Estimates, from a fitted model

# ML-estimated average atomic volume [Å³]; ML-estimated enthalpy of formation ΔH_f [eV/atom]; ML-estimated linear thermal expansion coefficient [10⁻⁶/K]; ML-estimated Young's modulus [gigapascals]; ML-estimated bulk modulus [GPa]
HoV₂ | 18.93, 0.01, 7.9, 62, 85
Ni2H12In5Br3N | 15.42, -0.24, 25.4, 27.5, 22.6
RbTlGeO₄ | 17.25, -1.57, 14.9, 51, 49.2
CoC₅ClO₅ | 18.16, -0.71, 15.0, 20.7, 14.2
CaNi | 21.7, -0.10, 19.1, 56, 49.3
NaAlS₂ | 22.0, -1.47, 18.1, 39.6, 34.1
NaFePbCl8 | 26.4, -1.16, 24.7, 21.1, 19.6
Sm₃Co₂₉Sn₄B₁₀ | 11.39, -0.29, 11.1, 222, 191
H₈OsC₆O₂Cl₂ | 11.74, -0.33, 28.3, 16.7, 11.7
SrSc₂Si₂ | 23.4, -0.71, 12.2, 111, 64
Mo₆BS₈ | 17.27, -0.75, 11.4, 103, 91
Cs₂Hg₂.₇Cd₀.₃H₂I₈O | 36.8, -0.74, 31.4, 13.5, 12.2
Cd₆P₄PbCl₆ | 24.2, -0.79, 18.3, 43.5, 40.6
HgH6Cl2O3 | 12.32, -0.87, 27.2, 21.4, 21.2
YSc₂Al | 23.8, -0.37, 12.0, 86, 61
AgInH₄O₄ [Pbca] | 10.07, -1.09, 17.8, 53, 47.2
Na₂LiCrC₆N₆ [Fm3̄m] | 15.92, -0.14, 22.3, 29.9, 22.3
P₃H₉C₄N₅Br₃ | 13.89, -0.11, 29.1, 15.1, 10.7
LiErS2 | 20.3, -2.10, 16.5, 82, 53
GaFeGe₂O₇ | 11.43, -1.93, 5.9, 162, 133
Li₃Nd₂Fe₃O₉ | 10.93, -2.48, 12.5, 175, 134
HfH₆NOF₅ | 9.15, -2.01, 22.7, 38.7, 33.3
Te₈Mo₃ | 26.2, -0.21, 12.9, 54, 38.3
Zn₃GeO | 15.16, -0.49, 15.7, 61, 78